# Values estimated by a neural network for known or invented materials (not simulated directly)

Calculations on CaMg5As4 (space group P-3m1) with ML-r²SCAN yield an electron effective mass m* of 0.45 m0. With ML-r²SCAN+rVV10, we obtain for KBaInCl6 (space group P-31c) an electron effective mass m* of 1.08 m0. Calculations on Y2GeS5 (space group P21212) with ML-r²SCAN yield an electron effective mass m* of 0.70 m0. Calculations on V3(O2)F13 (space group Pnma) with ML-r²SCAN+U yield an electron effective mass m* of 27.0 m0. Calculations on C16H28I6RhN4 (space group P-1) with ML-r²SCAN+rVV10 yield an electron effective mass m* of 9.1 m0. With ML-r²SCAN, we obtain for BaSb2F8 (space group C2/m) an electron effective mass m* of 1.31 m0. Calculations on Nb2Zn3Ge3Bi8O28 (space group P-1) with ML-r²SCAN+rVV10 yield an electron effective mass m* of 3.0 m0. With ML-r²SCAN+U, we obtain for RbLa2PtF6 (space group C2/m) an electron effective mass m* of 5.4 m0. With ML-r²SCAN, we obtain for GdLa2SbO7 (space group Cmcm) an electron effective mass m* of 0.63 m0. With ML-r²SCAN, we obtain for ScAg2InS4 (space group Imma) an electron effective mass m* of 0.32 m0. Calculations on MgFe2(P2O7)2 (space group P-1) with ML-r²SCAN+U yield an electron effective mass m* of 34 m0. Calculations on AgZn3F8 (space group Cm) with ML-r²SCAN yield an electron effective mass m* of 9.7 m0. With ML-r²SCAN+U, we obtain for Li2FeAuS2O2 (space group P-1) an electron effective mass m* of 4.2 m0. With ML-r²SCAN+U, we obtain for CrTiBr6 (space group C2/c) an electron effective mass m* of 4.7 m0. Calculations on Ca5Mg2BrF13 (space group Cm) with ML-r²SCAN yield an electron effective mass m* of 0.59 m0. With ML-r²SCAN+rVV10, we obtain for rubidium diselenite (space group P21/c) an electron effective mass m* of 2.12 m0. Calculations on Tl2AlCl9 (space group C2221) with ML-r²SCAN yield an electron effective mass m* of 0.70 m0. With ML-r²SCAN+rVV10, we obtain for KNa3Cd4Br12 (space group R-3) an electron effective mass m* of 0.35 m0. With ML-r²SCAN, we obtain for RbGd(CO3)F2 (space group Fddd) an electron effective mass m* of 33 m0. With ML-r²SCAN+rVV10, we obtain for Sr5CaSe6 (space group C2/m) an electron effective mass m* of 0.39 m0. With ML-r²SCAN, we obtain for Hf2TiO6 (space group P321) an electron effective mass m* of 5.6 m0. With ML-r²SCAN, we obtain for Ba3Ti2Ag6SnS12 (space group P-1) an electron effective mass m* of 2.00 m0. Calculations on Ag2NbSbO6 (space group R-3) (carriers: electrons) with ML-HSE06 without spin-orbit coupling, over all directions yield an electron effective mass m* of 0.46 m0. With ML-r²SCAN+U, we obtain for Ni2Sb2O7 (space group P21/c) an electron effective mass m* of 0.32 m0. With ML-r²SCAN, we obtain for Li8Sb2Po (space group Immm) an electron effective mass m* of 0.36 m0. Calculations on AgSc2O2(PO4) (space group P21) with ML-r²SCAN+rVV10 yield an electron effective mass m* of 0.89 m0. With ML-r²SCAN, we obtain for CuPdO3 (space group P6322) an electron effective mass m* of 2.56 m0. Calculations on V2Te2O9 (space group Fdd2) with ML-r²SCAN+rVV10 yield an electron effective mass m* of 6.8 m0. With ML-r²SCAN+rVV10, we obtain for Sr2BiFeSe5 (space group Pnma) an electron effective mass m* of 6.6 m0. With ML-r²SCAN+rVV10, we obtain for Cs2HI (space group R-3m) an electron effective mass m* of 0.58 m0. Calculations on Pb5O8 (space group R-3) with ML-r²SCAN yield an electron effective mass m* of 1.32 m0. Calculations on Ca3V3Ga2Fe4O18 (space group Ibam) with ML-r²SCAN+U yield an electron effective mass m* of 7.1 m0.